Surrogate-model predictions

- rhombohedral KLaO₂(101̄4) grown on scheelite CaWO₄(001): surrogate r2SCAN+rVV10 ideal work of separation (W_sep) 0.8 J/m2
- orthorhombic ScGe(001) grown on hexagonal CuS(0001): surrogate r2SCAN+rVV10 ideal work of separation (W_sep) 1.8 J/m2
- P63/mmc Ti2GaC(0001) on Fm-3m CdO(100): surrogate r2SCAN+rVV10 (remark: this method failed a lab check: work of separation) ideal work of separation (W_sep) 5.2 J/m2
- hexagonal V₂AlC(0001) grown on tetragonal MnGa(001): surrogate r2SCAN+rVV10 ideal work of separation (W_sep) 4.7 J/m2
- hexagonal Mg(101̄0) grown on tetragonal Zr₂Ni(211): surrogate r2SCAN+rVV10 ideal work of separation (W_sep) 2.2 J/m2
- CsCl-type SmRh(100) grown on tetragonal Nb₅Ge₃(110): surrogate r2SCAN+rVV10 ideal work of separation (W_sep) 4.5 J/m2
- tetragonal FePt(101) grown on α-MoGe₂(100): surrogate r2SCAN+rVV10 ideal work of separation (W_sep) 2.9 J/m2
- trigonal GeO₂(011̄1) grown on trigonal SiO₂(011̄1): surrogate r2SCAN+rVV10 ideal work of separation (W_sep) 2.5 J/m2
- Fe(110)/rutile-type GeO₂(101) interface: surrogate r2SCAN+rVV10 (remark: this method failed a lab check: a work of adhesion's change between two substrates) separation work 2.5 J/m2
- rhombohedral GaF₃(011̄2) grown on tetragonal SmSF(001): surrogate r2SCAN+rVV10 ideal work of separation (W_sep) 0.6 J/m2
- Pm-3m TmTl(100) on Im-3m Cr(111): surrogate r2SCAN+rVV10 ideal work of separation (W_sep) 3 J/m2
- rhombohedral PdCoO₂(0001) grown on hexagonal Ti₂GaC(0001): surrogate r2SCAN+rVV10 ideal work of separation (W_sep) 7 J/m2